Calculated results with some random noise added

| compound | system | method | equilibrium binding energy at the conduction band's bottom [eV] |
|---|---|---|---|
| wurtzite AlN | nearest-neighbor pair of a missing nitrogen atom and gallium replacing an aluminum atom | approximate HSE06 | 1.08 |